All results below come from a machine-learned surrogate that estimates what the named method would give; none is a calculation or measurement. Some random noise has been added.

In this work, the complex binding energy (neutral pair from neutral constituents, > 0 is attractive) for a Na interstitial neighboring Si replacing O in cubic Y<sub>2</sub>O<sub>3</sub> (Ia-3) at the ML-HSE level is 2.8 eV.
Within ML-r²SCAN, the interfacial segregation energy (energy at the preferred interface site, taking the semiconductor interior as zero) for a single scandium interstitial at the junction of amorphous Al2Mg2O5 and Si (001) (remark: an idealized interface; a learned potential made the glass) comes to -1.6 eV.
The table lists the ML-HSE binding energy of the complex for neutral defects (positive if bound) for Hf on Ga's site next to P on N's site in wurtzite GaN (P63mc) as 0.3 eV.
ML-HSE predicts the E_bind (positive if bound) for neutral pair from neutral constituents for sulfur in an interstitial position adjacent to chromium in an interstitial position in Si to be 0.8 eV.
The ML-r²SCAN data give the segregation energy (final minus initial energy as the dopant leaves the semiconductor interior for the best interface site) for tungsten at an interstitial site placed at the ZrGe (FeB type)-on-Si (001) interface (remark: an idealized interface) as -2.7 eV.
Going by ML-HSE, the pair binding energy for neutral pair from neutral constituents (positive means attraction) for the silicon-silver pair (Si_Zn–Ag_i) in cubic zinc monoselenide should be 0.7 eV.
The entry for the Er5Si3/Si (111) interface with a single nitrogen atom replacing Si (remark: an idealized interface) records the ML-r²SCAN bulk-to-interface transfer energy (dopant energy at the best interface site minus that in the semiconductor) as about -2.4 eV.
For Sr_Ge-O_Ge in α-germanium, we find the ML-HSE pairing energy (neutral pair from neutral constituents, energy cost of separating the pair) to be 3.21 eV.
Our ML-r2SCAN+rVV10 estimate of the relaxed work of separation for the interface between Sn (100) and Ta-terminated Ta2N (0001) containing 6.6e14 atoms/cm² of hydrogen (remark: this method has passed no lab check, and failed one on pairs that react) is about 2.29 J m⁻².
The ML-r2SCAN+rVV10 data give the separation energy per unit area (after relaxation, impurity kept on the side that minimizes the energy) for a film of Ir (111) on α-silicon nitride-structured Si3N4 (0001) with 13.5 atoms of fluorine per square nanometre at the interface (remark: this method failed its lab check) as 0.95 J m⁻².
Method: ML-r2SCAN+rVV10; property: relaxed separation work (lower of the values for leaving the impurity on the film or on the substrate); structure: YAlO3 (100) covered first with 0.58 ML of fluorine and then with RuAl (110) (remark: this method failed a lab check: a work of adhesion's change between two substrates); value: 1.3 J m⁻².
The entry for ruthenium in an interstitial position paired with a substitutional magnesium dopant in diamond cubic Si (Fd-3m, cubic) records the ML-HSE E_bind (energy released on pairing) for neutral defects as about 2.4 eV.
The interfacial segregation energy that ML-r²SCAN assigns to a single lithium interstitial where GdSi2 meets Si (110) (remark: an idealized interface) is -0.4 eV.
